These calculated values have been blurred a little, so none is exact

approximate HSE predicts that the C–Al complex (C_O–Al_In) in bixbyite indium sesquioxide (remark: Al_In–C_O(+6) may not be converged) has a transition level below conduction band (+6/+4) of 1.94 eV.
approximate r²SCAN predicts that Ta migration by the interstitial mechanism in ZnS (F-43m) (zinc-blende, charge +4, unpaired electrons: 1) (remark: In r2SCAN a form with the displaced host atom further from the guest, or the host further rearranged, lies up to 0.2 eV below the lowest compact form) has a migration barrier (in all three dimensions) of 1.38 eV.
approximate HSE predicts that the La–F complex (La_Al–F_O) in alpha-aluminium oxide (remark: the host may rearrange around F_O–La_Al(+3)) has a binding energy (positive if they attract) (F_O(+1) + La_Al(+2) → F_O–La_Al(+3)) of 0.02 eV.
approximate HSE predicts that the F–Al complex (F_O–Al_Zr) in ordered Hf0.5Zr0.5O2 (Pc) (an ordered alloy) has a binding energy (positive if they attract) (Al_Zr(-1) + F_O(+1) → Al_Zr–F_O(0)) of 0.82 eV.